{"formula": "monolayer WSSe (S side down) on Zn(0001)", "xc": "ML-r2SCAN+rVV10 with HSE06 band edges", "remark": "this method failed a lab check", "n-type Schottky barrier height [eV]": 0.37}
{"formula": "TiRb₃F₇", "sg": "P4/mbm", "xc": "ML-r2SCAN", "static dielectric constant κ": 9.3}
{"formula": "Ba₃As₂O₈", "sg": "R-3m", "case": "Cu-for-O substitution", "xc": "ML-HSE06", "remark": "further charges may be stable", "transition level ε(0/-1) measured from the VBM [eV]": 4.24}
{"formula": "TlBa4SbO8", "sg": "Cmmm", "case": "(201) surface", "xc": "ML-r2SCAN", "ionisation energy [eV]": 3.94}
{"formula": "Ge₀.₅₉Al₀.₂₆B₀.₁₅O₀.₂₂₉N₁.₀₄₄ glass", "xc": "ML-r2SCAN+rVV10", "remark": "a learned potential made the glass", "volumetric mass density [g/cm³]": 4.10}
{"formula": "Mo₂Tl₂TeO₉", "sg": "C2/c", "xc": "ML-r2SCAN+rVV10", "shear elastic modulus [GPa]": 16.6}
{"formula": "As₆₇Se₃₃ glass", "xc": "ML-r2SCAN with HSE06's shift", "remark": "a learned potential made the glass; this method failed a lab check", "estimated Tauc bandgap Eg [eV]": 1.17}
{"formula": "Ba₃As₁₄", "sg": "P2₁/c", "case": "C-for-As substitution", "xc": "ML-DD-RSH-CAM", "remark": "further charges may be stable", "transition level ε(0/-1) measured from the VBM [eV]": 0.64}
{"formula": "In₄Fe₉La₆Si", "sg": "I4/mcm", "xc": "ML-r2SCAN", "estimated energy band gap [eV]": 0.00}
{"formula": "Ba₂P₂TeO₁₀", "sg": "Pbca", "case": "Baᵢ diffusion, ion charge: 2, path: the easiest", "xc": "ML-r2SCAN on a learned potential's paths", "activation barrier for hopping [eV]": 1.05}
{"formula": "BaSnO3/AgSbO3 on LaAlO3(001)", "xc": "an ML model of a dielectric-dependent hybrid+SOC", "remark": "this method failed a lab check", "conduction band offset (second layer relative to the first layer) [eV]": -1.67}
{"formula": "Li(110) on LiYF4(112) (scheelite structure)", "xc": "ML-r2SCAN+rVV10", "remark": "this method failed a lab check", "work of interfacial separation per unit area [J/m²]": 0.56}
{"formula": "crystalline Tl on amorphous HfO2 with 7 O/nm² between them", "xc": "ML-r2SCAN", "remark": "a learned potential made the glass", "work of separation W_sep without relaxation [J/m²]": 2.58}
{"formula": "V₃Pt/β-Ga₂O₃ (100)", "xc": "ML-r2SCAN with HSE06 band edges", "remark": "this method failed a lab check", "n-type Schottky barrier height [eV]": 0.29}
{"formula": "Zn₄₅H₅₅ glass (ρ = 2.019 g/cm³)", "xc": "ML-r2SCAN+rVV10", "remark": "a learned potential made the glass", "energy of formation [eV per atom]": 0.06}
{"formula": "RhGa/Si (001), with Ir segregation", "xc": "ML-r2SCAN with HSE06 band edges", "remark": "this method failed a lab check", "n-type Schottky barrier height [eV]": 0.68}
{"formula": "AgMg2GaS4", "sg": "I-42m", "case": "Zr on Mg's site, in the growth that favours it most", "xc": "ML-r2SCAN with HSE06 band edges", "remark": "further charges may be stable", "formation energy (EF = Eg/2) [eV]": 2.07}
{"formula": "MgMnNi2GeC", "sg": "P1", "xc": "ML-r2SCAN", "formation energy [eV per atom]": -0.14}
{"formula": "Zn₄NaAs₃", "sg": "R-3m", "xc": "ML-r2SCAN", "hole effective mass mh* [mₑ]": 0.48}
{"formula": "Ta₀.₇₉Sr₀.₁₂B₀.₀₉O₀.₇₀₆N₁.₀₁₆ glass", "xc": "ML-r2SCAN+rVV10", "remark": "a learned potential made the glass", "modulus of elasticity [GPa]": 124}
{"formula": "Pd₂AgNa₃Te₄", "sg": "Cm", "case": "(110) facet", "xc": "ML-r2SCAN", "electron work function [eV]": 4.33}
{"formula": "R3c BiFeO3(11-20) on R-3m RbSmO2(10-14)", "xc": "ML-r2SCAN+rVV10 with HSE06 band edges", "remark": "4f levels left out", "valence band offset (film relative to the substrate) [eV]": -0.05}
{"formula": "Pa3Tc2PtSn3", "sg": "P-62m", "xc": "ML-r2SCAN", "formation energy [eV per atom]": -0.53}
{"formula": "HgNi₂Te₃", "sg": "Cc", "xc": "ML-r2SCAN+rVV10", "bulk elastic modulus [GPa]": 59}
{"formula": "I41md TaP(103) on Pnma BaCu2Se2(101)", "xc": "ML-r2SCAN+rVV10", "remark": "this method failed a lab check", "interface separation energy [J/m²]": 1.23}
{"formula": "Sn₂In₄Ba", "sg": "P4₂/mnm", "xc": "ML-r2SCAN", "estimated energy band gap [eV]": 0.00}
{"formula": "Cr4GaGe3", "sg": "R3", "xc": "ML-r2SCAN, quasi-harmonic to first order", "mean linear thermal expansion coefficient at room temperature from r2SCAN [×10⁻⁶ K⁻¹]": 20.3}
{"formula": "clinopyroxene MgCaGe₂O₆", "xc": "ML-r2SCAN+U, with HSE06's ε∞", "static dielectric constant κ": 9.0}
{"formula": "Cr₃Ga/SiGe (001)", "xc": "ML-r2SCAN", "γ_int [J/m²]": 1.39}
{"formula": "Cu₂Ru₄O", "sg": "Fd-3m", "xc": "ML-r2SCAN", "remark": "without LO-TO splitting", "ω_max(Γ) [cm⁻¹]": 477}
{"formula": "ZnBe13S15", "sg": "P3m1", "case": "neutral Be vacancy, Be-rich", "xc": "ML-r2SCAN+rVV10", "energy of formation [eV]": 3.02}
{"formula": "Ge₄₉Te₂₃Se₂₈ glass", "xc": "ML-r2SCAN+rVV10", "remark": "a learned potential made the glass", "energy of formation [eV per atom]": -0.03}